Pt$_4$PdMn$_5$ (C2/m), (100) surface by ML-DFT (r2SCAN) → work function 4.22 eV
Rh$_2$Ge on top of AlP(001) by ML-DFT (r2SCAN) → interface energy 0.62 J/m²